A fitted model's guesses for possibly hypothetical materials (not calculations):

With ML-r²SCAN on a learned potential's paths, we obtain for interstitial Se diffusion in ScV24Co2Se16S8 (Pnma, no. 62) (path: the easiest) a migration energy barrier of 0.65 eV. Calculations on Zn migration by the vacancy mechanism in ZnTe (P63mc) (charge: 2, path: the easiest) with ML-r²SCAN+rVV10 on a learned potential's paths yield a migration energy barrier of 1.18 eV. Calculations on O migration by the vacancy mechanism in NiHfO3 (R3c) (charge: -2, path: the easiest) with ML-r²SCAN on a learned potential's paths yield a migration energy barrier of 0.95 eV. Calculations on vacancy-mediated Zn self-diffusion in Y2MnZn8N9 (I-42m, no. 121) (ion charge: 2, path: the easiest) with ML-HSE06 on a learned potential's paths yield a migration energy barrier of 1.18 eV.